The following values are all machine-learning estimates of the named functional's results, rather than calculations or measurements. Some random noise has been added.

ML-predicted r2SCAN | one Sn atom in place of a host Si atom at the Si(111) face beneath a layer of Ta2Ni (remark: an idealized interface) | bulk-to-interface segregation energy | -0.1 eV
In ML-predicted r2SCAN, the bulk-to-interface segregation energy associated with one Li atom in an interstitial position placed at the TiN-on-Si(001) interface (remark: an idealized interface) is -0.9 eV.
Modelling the Al-on-Si substitution at the SiGe(110) face beneath a layer of TiSi2 (C54) (remark: an idealized interface) with ML-predicted r2SCAN, one finds that the interfacial dopant segregation energy is -0.6 eV.
In the ML-predicted r2SCAN description of interstitial Mn at the interface that Ge(001) forms with ScGe (remark: an idealized interface), the segregation energy per atom (most stable interface position minus a position inside the semiconductor) is -2.6 eV.
Note that the ML-predicted r2SCAN interfacial segregation energy (energy at the preferred interface site, taking the semiconductor interior as zero) for an interface between Pd2Ge and SiGe(001) containing the Au interstitial (remark: an idealized interface) is -2.2 eV.
Within ML-predicted r2SCAN, the dopant segregation energy (best interface site relative to the semiconductor interior, negative if the interface is preferred) for substitutional Se sitting between the Pb film and the Ge(001) surface (remark: an idealized interface) comes to -2.5 eV.
Modelling Ge occupying one Si site at the buried interface of HfGe2 (C49)-covered Si(110) (remark: an idealized interface) with ML-predicted r2SCAN, one finds that the segregation energy (negative when the best interface site is more stable than a site inside the semiconductor) is -0.02 eV.
The ML-predicted r2SCAN data give the segregation energy (negative when the best interface site is more stable than a site inside the semiconductor) for the V3Pd/Si(110) interface with an interstitial Cu atom (remark: an idealized interface) as about -1.4 eV.
For a system consisting of an interface between TiAl3 and Ge(111) containing the Zr interstitial (remark: an idealized interface), the ML-predicted r2SCAN interface segregation energy (lowest-energy interface site minus semiconductor bulk site) is -2.66 eV.
With exchange and correlation described by ML-predicted r2SCAN, the segregation energy for Ti at an interstitial site located at the SiGe(001)/Yb3Si5 boundary (remark: an idealized interface) is -1.39 eV.
Note that the ML-predicted r2SCAN interface segregation energy (lowest-energy interface site minus semiconductor bulk site) for the Sb_Si substitutional defect placed at the Y2Au (relaxed from COD 2018284)-on-Si(110) interface (remark: an idealized interface) is -1.6 eV.
[ML-predicted r2SCAN] The dopant segregation energy (positive if the dopant prefers the semiconductor interior to every interface site) for the N_Si substitutional defect at the interface between HfGe and Si(001) (remark: an idealized interface) is about -2.5 eV.
Checked the ML-predicted r2SCAN interface segregation energy (lowest-energy interface site minus semiconductor bulk site) for Ga substituting for Si sitting between the Y film and the SiGe(001) surface (remark: an idealized interface) and got -0.61 eV.
For the interfacial dopant segregation energy for the Co_i defect at the interface of Nb on SiGe(001) (remark: an idealized interface), the ML-predicted r2SCAN value is -2.9 eV.
Within ML-predicted r2SCAN, the segregation energy per dopant atom for the amorphous ErLaO3/Si(001) heterointerface hosting a single Cu interstitial (remark: an idealized interface; a learned potential made the glass) comes to -0.4 eV.
Our ML-predicted r2SCAN estimate of the segregation energy per dopant atom for C substituting for Si at an interface site in the amorphous CaO/Si(001) stack (remark: an idealized interface; a learned potential made the glass) is -1.0 eV.
We consider an interface between TiSi2 (C54) and Ge(110) containing substitutional As on the Ge site (remark: an idealized interface), for which the ML-predicted r2SCAN segregation energy (energy change on moving the dopant from inside the semiconductor to its most stable interface site) is -1.3 eV.
According to ML-predicted r2SCAN, the interfacial segregation energy for interstitial Ta at the junction of Al and Si(111) (remark: an idealized interface) equals -2.86 eV.
